A fitted model's guesses for materials that may not exist

Within ML-r2SCAN, YMn2Zn10 (P6mm) is found to have an imaginary relative permittivity (2nk) at 633 nm of 24.